Machine-learning estimates, not calculations

ML-estimated r2SCAN+rVV10 predicts that tetragonal NbGa₃ (101) on an orthorhombic BaCl₂ (001) substrate (remark: this method failed a lab check: work of separation) has a work of separation of 0.54 J/m².
ML-estimated r2SCAN+rVV10 gives cubic Nb₃Au (110) on a rhombohedral NdAlO₃ (101̄4) substrate (remark: this method failed a lab check: work of separation) a work of separation of 2.47 J/m².
ML-estimated r2SCAN+rVV10 predicts that cubic Ag (110) on a hexagonal Nb₃Se₄ (101̄0) substrate has a work of separation of 1.18 J/m².
ML-estimated r2SCAN+rVV10 predicts that hexagonal Be (0001) on a tetragonal Ti₅Se₄ (110) substrate has a work of separation of 1.22 J/m².
ML-estimated r2SCAN+rVV10 gives cubic La₂Zr₂O₇ (110) on a tetragonal Si₃Ge (112) [diamond structure (110)] substrate a work of separation of 1.26 J/m².
ML-estimated r2SCAN+rVV10 predicts that hexagonal Zr (0001) on a trigonal MgBr₂ (0001) substrate (remark: this method failed a lab check: work of separation) has a work of separation of 0.39 J/m².
ML-estimated r2SCAN+rVV10 gives cubic Co₂MnSn (100) on an orthorhombic FeAl₃Si₂ (001) substrate a work of separation of 4.57 J/m².
ML-estimated r2SCAN+rVV10 predicts that tetragonal NbIr (110) on a cubic HfIr₃ (111) substrate has a work of separation of 5.55 J/m².
ML-estimated r2SCAN+rVV10 predicts that tetragonal VNi₃ (101) on a cubic AlSb (110) substrate (remark: this method failed a lab check: work of separation) has a work of separation of 3.29 J/m².
ML-estimated r2SCAN+rVV10 gives rhombohedral CuAlO₂ (011̄2) on an orthorhombic SrN₆ (011) substrate a work of separation of 0.67 J/m².
ML-estimated r2SCAN+rVV10 predicts that W (110) [Im3̄m] on a tetragonal Th₂N₂Te (103) substrate (remark: this method failed a lab check: work of separation) has a work of separation of 2.21 J/m².
ML-estimated r2SCAN+rVV10 gives Fm-3m TiC(100) on Immm V3B4(110) a work of separation of 3.72 J/m².
ML-estimated r2SCAN+rVV10 predicts that cubic VTc (111) on a trigonal SiTe₂ (101̄0) substrate has a work of separation of 3.14 J/m².
ML-estimated r2SCAN+rVV10 gives hexagonal Ru (0001) on a hexagonal Ni₃N (101̄1) substrate a work of separation of 4.34 J/m².
ML-estimated r2SCAN+rVV10 gives orthorhombic V₆Si₅ (110) on a cubic ScNi₂ (111) substrate a work of separation of 4.24 J/m².
ML-estimated r2SCAN+rVV10 predicts that cubic HoHg (100) on an orthorhombic SiSe₂ (110) substrate (remark: this method failed a lab check: work of separation) has a work of separation of 2.44 J/m².
ML-estimated r2SCAN+rVV10 predicts that Fm-3m Co(110) on Imm2 Cu2SnTe3(101) has a work of separation of 2.18 J/m².
ML-estimated r2SCAN+rVV10 predicts that orthorhombic K₂SO₄ (001) on a trigonal CaMg₂Bi₂ (101̄1) substrate has a work of separation of 0.42 J/m².
ML-estimated r2SCAN+rVV10 gives cubic InTe (111) on an orthorhombic Zr₂Se (010) substrate a work of separation of 2.07 J/m².
ML-estimated r2SCAN+rVV10 gives the LaPO₄ (001)/Ir (001) interface (remark: this method failed a lab check: a work of adhesion's change between two substrates) a work of separation of 0.94 J/m².
ML-estimated r2SCAN+rVV10 predicts that orthorhombic Nb₃B₄ (101) on a GaSe (0001) [P6₃/mmc] substrate (remark: this method failed a lab check: work of separation) has a work of separation of 1 J/m².
ML-estimated r2SCAN+rVV10 gives Cmce KO(010) on F-43m BP(110) a work of separation of 0.5 J/m².
ML-estimated r2SCAN+rVV10 predicts that the Al-terminated LiAlO₂ (101)/Ga (010) interface (remark: this method failed a lab check: a work of adhesion's change between two substrates) has a work of separation of 1.15 J/m².
ML-estimated r2SCAN+rVV10 gives hexagonal GaN (101̄0) on a 4H SiC (0001)B substrate a work of separation of 3.09 J/m².
ML-estimated r2SCAN+rVV10 gives cubic PrHg (110) on an orthorhombic Ir₃Si₄ (100) substrate a work of separation of 2.57 J/m².
ML-estimated r2SCAN+rVV10 gives cubic BP (100) on a tetragonal BAsO₄ (100) substrate a work of separation of 2.47 J/m².
ML-estimated r2SCAN+rVV10 gives orthorhombic LaRh (010) on an orthorhombic Cu₂HgSiS₄ (010) substrate (remark: this method failed a lab check: work of separation) a work of separation of 1.35 J/m².
ML-estimated r2SCAN+rVV10 gives tetragonal WSi₂ (001) on a trigonal MgBr₂ (0001) substrate (remark: this method failed a lab check: work of separation) a work of separation of 0.28 J/m².
ML-estimated r2SCAN+rVV10 predicts that cubic Co (100) on a hexagonal MoTe₂ (0001) substrate (remark: this method failed a lab check: work of separation) has a work of separation of 1.22 J/m².
ML-estimated r2SCAN+rVV10 gives cubic ScPd₃ (100) on a TiSi₂ (111) [Fddd] substrate a work of separation of 3.49 J/m².
ML-estimated r2SCAN+rVV10 predicts that cubic Ag (111) on a cubic CoGa (110) substrate has a work of separation of 2.34 J/m².
ML-estimated r2SCAN+rVV10 gives cubic Pb (111) on an orthorhombic DyCl₃ (010) substrate (remark: this method failed a lab check: work of separation) a work of separation of 0.33 J/m².